Estimates, from a fitted model

For each compound: ML-estimated fundamental gap [electron volts]; ML-estimated enthalpy of formation [eV/atom]
FeGa₂Te₄ 0.99, -0.38
FeH₄Br₂O₂ 3.30, -0.98
orthorhombic CoGeAg₂Se₄ (I222) 1.25, -0.27
Mo₂Tb₆Li₈S₃O₁₆ 2.41, -2.79
Fe₂CuSe₃ 0.35, -0.36
InGdBa₂S₅ 2.90, -1.98
GaNaCs₂F₆ 8.63, -3.11
WMo₉Li₃Rb₃O₃₃ 3.07, -2.10
Zr₀.₂₅Hf₀.₇₅O₂ 5.29, -3.87
monoclinic V₂Mg₂H₁₂O₁₃ (P2₁/c) 3.66, -1.62
NiGa₁₀Ti₃O₂₂ 3.24, -2.41
Li2Si0.3TeGe0.7O6 4.75, -1.96
CsZr₁.₃₂W₀.₆₈O₆ 3.61, -2.89
In₂S₂.₅Se₀.₅ 1.98, -0.72
Ba₂Cu₃Cl₁.₅Br₀.₅O₄ 1.58, -1.78
ordered K₁.₅Rb₄.₅SiMo₃O₁₄ 4.12, -2.32
Na₀.₁SrLi₃.₉B₂O₆ 6.53, -2.69
Sn6P2W2O15 2.81, -1.88
K₇.₉₂Na₀.₀₈PbO₆ 2.35, -1.44
Zn₀.₉₅Cd₀.₀₅S 3.52, -1.04
AlCrAg2Se4 1.17, -0.60
AgTl₂IBr₂ 2.45, -0.67
Zn₀.₅₇S₀.₇Ga₀.₄₃P₀.₃ 2.64, -0.87
Mn₁.₃Zn₀.₇TeSe 2.14, -0.68